Estimated by a model fitted to DFT

ZrO2, -2 state of C(O) diffusing via V(O), monoclinic by ML-predicted r2SCAN => migration enthalpy 2.97 eV
ZnSe, 0 state of W_Zn with a neighbouring V_Zn, zinc-blende by surrogate HSE06 => energy barrier for diffusion (excluding formation) 1.92 eV
wurtzite BeO, interstitially diffusing P in the +3 charge state by ML-predicted r2SCAN => rate-limiting migration barrier 2.31 eV
SiC, vacancy-assisted In on C sites (with V_C) carrying total charge +1, 4H by ML-estimated HSE06 => migration barrier 5.82 eV